Estimates, from a fitted model

Each compound, then its ML-estimated Debye temperature [kelvin]
EuTaO₄ 401
SbIn3 143
Sr₂Cu₃(AsB)₂ 325
LaCoSi₄ 486
BaCu₅Zn₃ 258
Ti1.56Zr2.44Pd2O 251
Sm₃MnGe₂ 269
Eu(PAu)₂ 200
In6TeS12 220
Cu₂.₉₂Sn₀.₀₅Ge₀.₉₇Te₂ 213
CsSr₂ 87.9
K₂Sr₃P₄O₁₄ 390
N₂Cr₃C 766
DyO₂ 419
SrFe₆ 331
HgBAu 172
hexagonal GdInNi (No. 189) 233
Lu₂Pt₂O₇ 375
V2Cu4Ru4O17 447
GaNi2N2 412
Co₆Ge₂.₅P₀.₅ 390
TiCo₂Sb₀.₀₅Si₀.₉₅ 493
SrIn₂Co₃ 275
BAu 255
Ta4F5 271
Eu₂AlPd₂ 198
Pr₂B₅Os₃ 370
Ti₀.₉₈La₀.₀₂IrGe 326
La₂CoGa₈ 316
Zr₀.₉₅Hf₀.₀₅As₁.₄S₀.₅ 377
YCu2Bi1.84B0.16Se2O4 244
Ba₀.₈₅Zn₀.₁₅S 239